YN (Fm-3m, No. 225) by ML-r2SCAN meta-GGA → r2SCAN electronic dielectric constant 9.5
non-crystalline P–Se–S (6 at.% P, 85 at.% Se and 9 at.% S) by ML-r2SCAN+rVV10 (remark: a learned potential made the glass) → formation energy 0.09 eV/atom